Approximate values from a learned model for known or invented materials (not simulated directly)

Y2SnS(01-18) surface (space group #166) by ML-r²SCAN+rVV10 → E_surf 0.8 J/m2